Estimates, from a fitted model

Columns: ML-estimated thermal conductivity [W/(m K)]; ML-estimated enthalpy of formation [eV/at.]; ML-estimated rigidity modulus [GPa]; ML-estimated Young modulus [GPa]
Zr$_{0.85}$Y$_{0.15}$O$_{1.926}$: 2.14, -3.78, 80, 216
BaMg$_{2}$As$_{2}$: 4.95, -1.09, 36, 84
CaSrZnP$_{2}$: 2.51, -1.10, 37, 91
YAlRh$_{3}$: 19.4, -0.84, 74, 195
Cu$_{1.5}$Zn$_{0.5}$O: 2.82, -0.76, 19, 49.1
Na3VSe4: 0.84, -1.00, 7.3, 18.7
RbYb(WO$_{4}$)$_{2}$: 3.00, -2.76, 50, 131
Cd$_{2}$Si$_{0.92}$Ge$_{0.08}$: 3.78, 0.02, 31, 78